According to ML-r2SCAN with HSE06 band edges, interstitial H in MgHgZn2S4 in I-42m (in the growth that favours it most) (remark: further charges may be stable) has a defect formation enthalpy with the Fermi energy at midgap of 1.24 eV. According to ML-r2SCAN with HSE06 band edges, Tb on Sr's site in SrGa2O4 in P21/c (in the growth that favours it most) (remark: further charges may be stable) has a defect formation enthalpy with the Fermi energy at midgap of -0.43 eV. According to an ML model of the study of a defect (r2SCAN, against HSE06's band edges, with one trapped carrier's self-interaction removed), Al on In's site in In2O3 in Ia-3 (remark: further charges may be stable) has an E_f(defect) at E_F = (E_V + E_C)/2 for the most favorable chemical potentials of 0.64 eV. At the ML-r2SCAN with HSE06 band edges level, carbon on the oxygen site (CO) in Zn₃CaO₄ in No. 8 (in the growth that favours it most) (remark: further charges may be stable) shows a defect formation enthalpy with the Fermi energy at midgap of 3.24 eV. According to ML-r2SCAN with HSE06 band edges, aluminum on the silicon site (AlSi) in AgGeSiP₃ in No. 8 (in the growth that favours it most) (remark: further charges may be stable) has a defect formation enthalpy with the Fermi energy at midgap of -0.13 eV. According to ML-r2SCAN+rVV10 with HSE06 band edges, Re vacancy in YMo5ReSe8 in P1 (in the growth that favours it most) (remark: further charges may be stable) has a defect formation enthalpy with the Fermi energy at midgap of 1.99 eV. At the ML-r2SCAN+rVV10 with HSE06 band edges level, a vacancy on the antimony sublattice (VSb) in Sb₂AsS₂ in No. 12 (in the growth that favours it most) (remark: further charges may be stable) shows a defect formation enthalpy with the Fermi energy at midgap of 0.95 eV. At the ML-r2SCAN+rVV10 with HSE06 band edges level, lithium in an interstitial position (Liᵢ) in Sc₂TeSe₂ in No. 71 (in the growth that favours it most) (remark: further charges may be stable) shows a defect formation enthalpy with the Fermi energy at midgap of -0.33 eV. According to an ML model of the study of a defect (r2SCAN, against HSE06's band edges), N on O's site in ZrAu2ZnO4 in P2/c (remark: further charges may be stable) has an E_f(defect) at E_F = (E_V + E_C)/2 for the most favorable chemical potentials of 3.79 eV. According to ML-r2SCAN with HSE06 band edges, Nd vacancy in K4NdDy3Te8 in R-3m (in the growth that favours it most) (remark: further charges may be stable) has a defect formation enthalpy with the Fermi energy at midgap of 1.55 eV. At the ML-r2SCAN with HSE06 band edges level, a vacancy on the lead sublattice (VPb) in Pb₃MgS₄ in No. 215 (in the growth that favours it most) (remark: further charges may be stable) shows a defect formation enthalpy with the Fermi energy at midgap of 0.31 eV. According to ML-r2SCAN with HSE06 band edges, zirconium on the dysprosium site (ZrDy) in Dy₂O₃ in No. 164 (in the growth that favours it most) (remark: further charges may be stable) has a defect formation enthalpy with the Fermi energy at midgap of -0.71 eV.